the cubic rubidium molybdate (411) surface (#227) (from the bulk band edges) was studied in ML-HSE06, where its VBM depth below vacuum equals 6.98 eV.
Within ML-r2SCAN+rVV10, the monoclinic HgErCuSe₃ (100) surface (#11) (from the bulk band edges) (remark: 4f levels left out) is found to have a VBM depth below vacuum of 5.13 eV.
the monoclinic Na₄CdP₂ (001) surface (#5) (from the bulk band edges) was studied in ML-r2SCAN+rVV10, where its VBM depth below vacuum equals 2.89 eV.
the scheelite zirconium germanate (110) surface (from the bulk band edges) was studied in ML-HSE06, where its VBM depth below vacuum equals 8.64 eV.
The (100) surface of CsLiZnS2 (I-4m2) (from the bulk band edges) was studied in ML-r2SCAN, where its VBM depth below vacuum equals 5.05 eV.
the monoclinic Ca₂MnN₂ (110) surface (#12) (from the bulk band edges) was studied in ML-r2SCAN, where its VBM depth below vacuum equals 2.52 eV.
the rhombohedral ordered Na₁.₅Li₀.₅Mo₃Se₄ (213̄1) surface (#148) (from the bulk band edges) was studied in ML-HSE06, where its VBM depth below vacuum equals 4.95 eV.
the monoclinic Li₃Ca₂PaS₆ (201̄) surface (#12) (from the bulk band edges) was studied in ML-r2SCAN, where its VBM depth below vacuum equals 5.50 eV.
Within ML-HSE06, the monoclinic Ca₂La₂Fe₃WO₁₂ (113̄) surface (#12) (from the bulk band edges) is found to have a VBM depth below vacuum of 4.65 eV.
the tetragonal Zn₄MnSe₅ (100) surface (#82) (from the bulk band edges) was studied in ML-r2SCAN+rVV10, where its VBM depth below vacuum equals 6.08 eV.
Within ML-r2SCAN+rVV10, the orthorhombic ordered GeTe₀.₅S₀.₅ (010) surface (#26) (from the bulk band edges) is found to have a VBM depth below vacuum of 4.52 eV.
the monoclinic Gd₂Ta₄Ti₆O₂₅ (401̄) surface (#12) (from the bulk band edges) was studied in ML-r2SCAN, where its VBM depth below vacuum equals 7.42 eV.